ML estimates for real and hypothetical materials

Compound  Symmetry  Method  Remark  Result
PtCoO₂(0001) on top of Zr₅Nd₃Ge(0001) [P6₃/mcm]  -  ML-r2SCAN+rVV10  -  shortest distance across 2.44 Å
Ca₈Al₂Ge  C2/m, No. 12  ML-r2SCAN  -  elastic constant (C66) 24.3 GPa
Ba₅Ni₂Sb  I4/mcm, No. 140  ML-r2SCAN  -  elastic constant (C11) 37 GPa
BeAl2S4  I-4  ML-r2SCAN shifted to the HSE06 gap  -  refractive index at 589 nm 2.26
Li₂LaGdTe₄  P2/m, No. 10  ML-r2SCAN + SOC  -  conduction spin splitting 0.0 meV
Nb₃NiIr₂MoAl₂  Amm2, No. 38  ML-r2SCAN  -  least unscreened plasma energy over polarisations 1.80 eV
Ta₁₇.₉Si₁₂.₄O₆₉.₇ glass  -  ML-r2SCAN with HSE06's shift  a learned potential made the glass; this method failed a lab check  refractive index at 633 nm 1.833
ScFeNiW  C2/m, No. 12  ML-r2SCAN  -  reflectance (450 nm) 54.2 %